| compound | symmetry | theory | absorption cross section per unit volume of a small sphere in water from 700 to 1350 nm [μm²/μm³] |
|---|---|---|---|
| La3Nb2Pt3 | Immm | ML-DFT-r2SCAN | 4.57 |
| Mg3AgNb | Pmmn | ML-DFT-r2SCAN | 4.38 |
| MgAu6In5 | Cmmm | ML-DFT-r2SCAN | 1.51 |
| ScTi4N4 | P42/mnm | ML-DFT-r2SCAN | 5.21 |